Properties predicted by machine learning (not first-principles results).

ML-r2SCAN+rVV10 with HSE06 band edges predicts that the trigonal Ta2C(10-10)/β-BaB2O4(11-20) contact (remark: this method failed a lab check) has an electron barrier of 1.40 eV.
ML-r2SCAN meta-GGA gives amorphous W75Si11Ca14 (remark: a learned potential made the glass) a density of 13.15 g/cm³.
ML-r2SCAN+rVV10 predicts that ZnAuB4C16O16 (P-1) has a bulk modulus of 15.3 GPa.
ML-r2SCAN+rVV10 with HSE06 band edges predicts that the hexagonal TaB2(10-12)/cubic LaP(100) contact (remark: this method failed a lab check) has an electron barrier of -0.46 eV.
ML-r2SCAN+rVV10 with HSE06 band edges predicts that CuPd(110) deposited on LiTaO3(11−20) has an electron barrier of 1.70 eV.
ML-HSE06 with spin–orbit coupling predicts that the Hg0.125Cd0.3125Mg0.5625S0.75Te0.25/In0.125Ga0.875Sb heterojunction, pseudomorphic on InP(001) (remark: this method failed a lab check) has a hole barrier from the first layer into the second of -1.79 eV.
ML-r2SCAN meta-GGA gives ThMg4Rh2 (P42/mnm) a formation energy of -0.46 eV per atom.
ML-r2SCAN meta-GGA gives (Y,Pm)Ox-inserted amorphous SiO2/HfO2 (inserted cations: 75% Y, 25% Pm) (remark: a learned potential made the glass; this method failed a lab check; the HfO2 is largely crystalline) a threshold shift of -0.435 V.
ML-r2SCAN+rVV10 gives Ru(0001) on B-ended MgB2(0001) (aluminium diboride structure) (remark: this method failed a lab check) a work of separation of 5.73 J/m².
ML-r2SCAN+rVV10 predicts that amorphous Si66P20Y14 oxide (remark: a learned potential made the glass) has a formation energy of -2.96 eV/atom.
ML-r2SCAN+rVV10 predicts that Sr40Sb21As3F8 (P-1) has a hole mass of 1.98 m_e.
ML-r2SCAN+rVV10 gives LiBaYF6 (Fmmm) an electron effective mass of 0.70 electron masses.
ML-r2SCAN+rVV10 with HSE06 band edges gives the rutile-type CoF2(100)/orthorhombic NdRhO3(100) heterojunction (remark: 4f levels left out) a valence offset (film less substrate) of -0.97 eV.
ML-r2SCAN meta-GGA predicts that MgZnSn2As4 (I-4) (T/K = 300) has an isotopically pure lattice thermal conductivity of 13.0 W/(m K).
ML-r2SCAN with HSE06 band edges gives 4H-SiC(0001) with a Ta3B4 overlayer (remark: this method failed a lab check) an electron barrier of 0.95 eV.
ML-r2SCAN+rVV10 with HSE06 band edges predicts that the tetragonal TiAl3(101)/β-ZrMo2O8(001) contact (remark: this method failed a lab check) has an electron barrier of 0.37 eV.
ML-r2SCAN and r2SCAN+rVV10 predicts that SmAlSF4 (P-42m) has an electronic permittivity of 3.36.
ML-r2SCAN meta-GGA gives Pb2(BO3)F (P63/m) an electron effective mass of 0.80 electron masses.
ML-r2SCAN+rVV10 gives HClO3 (P3) (remark: without LO-TO splitting) a highest zone-center phonon of 3172 cm⁻¹.
ML-r2SCAN+U predicts that Gd3Ti3AlIn2O15 (P-1) (remark: without LO-TO splitting) has a highest zone-center phonon of 796 cm⁻¹.
ML-r2SCAN with HSE06's shift gives non-crystalline Si18.8B16.6K1.5O63.2 (remark: a learned potential made the glass; this method failed a lab check) a predicted Tauc gap of 8.02 eV.
ML-r2SCAN meta-GGA predicts that KW (001) (Pnma) has a work function of 2.12 eV.
ML-r2SCAN meta-GGA predicts that Lu4TiSn3O14 (R-3m) has a formation energy of -3.02 eV per atom.
ML-r2SCAN meta-GGA gives Er3InS6 (P-1) a hole mass of 1.04 m_e.